Figure 3. Structure of CuSi, whose ML-estimated Debye temperature θ_D is 240 kelvin.

A: CoSeF has an ML-estimated elastic constant C33 of 79 gigapascals.